This document contains no calculations or measurements, only machine-learned estimates of what each named method would give. Some random noise has been added.

Note that the ML-estimated HSE06 pair dissociation energy (energy needed to split the neutral pair into isolated neutral defects) for a single Pt atom replacing Si and substitutional W on neighbouring sites in Si (Fd-3m) is 1.2 eV.
For reference, the ML-estimated HSE06 association energy (energy released on pairing, with all species neutral) for Ge with the Li interstitial sitting right next to a substitutional Pt atom is 1.3 eV.
[ML-estimated HSE06] The total binding energy (fully separated minus clustered, neutral charge states throughout) for the B2AsV complex in Ge is 2.0 eV.
In ML-estimated HSE06, the binding energy (drop in energy from two distant neutral defects to one neutral pair) associated with the first-neighbour pair formed by the C_Ge substitutional defect and Pd occupying one Ge site in SiGe, ordered as zinc blende (the real alloy is random) is 0.3 eV.
Using ML-estimated HSE06, we find that the overall cluster binding energy (all species neutral, positive when more stable than the fully separated parts) for a vacancy decorated with one Zn and one Ga on adjacent substitutional sites in Si (Fd-3m) is 3.23 eV.
ML-estimated HSE06 predicts the complex binding energy (sum of the two neutral formation energies minus that of the neutral pair) for interstitial Cl next to Nb at a site normally held by Ge in germanium to be 2.3 eV.
In ML-estimated HSE06, the binding energy (cost of moving the two defects far apart, all species neutral) associated with the nearest-neighbour pair of a substitutional C atom and the Ni interstitial in Si is 0.00 eV.
The pair stabilization energy (energy saved by combining two neutral defects into a neutral complex) obtained with ML-estimated HSE06 for Al substituting for Si next to substitutional Re on the Si site in SiGe, ordered as zinc blende (the real alloy is random) is about 0.50 eV.
Within the ML-estimated HSE06 approximation, the binding energy (cost of moving the two defects far apart, all species neutral) for a single Hf interstitial adjacent to a single Ru atom replacing Si in SiGe, ordered as zinc blende (the real alloy is random) takes the value about 2.3 eV.
This section concerns a single Fe atom replacing Ge and Sr substituting for Ge side by side in SiGe, ordered as zinc blende (the real alloy is random) (remark: all defects neutral), whose pair binding energy in ML-estimated HSE06 is 0.86 eV.
With the ML-estimated HSE06 functional, the binding energy (separated minus paired, all defects neutral) for Al at an interstitial site immediately neighbouring the Ag_Si substitutional defect in Si (Fd-3m) works out to 2.4 eV.
The defect-pair binding energy for a single Ni interstitial next to an extra F atom between lattice sites in germanium (remark: all defects neutral), according to ML-estimated HSE06, is 0.9 eV.
Within the ML-estimated HSE06 approximation, the total binding energy for the SGe2V cluster in Si (Fd-3m) (remark: all defects neutral) takes the value 3.6 eV.
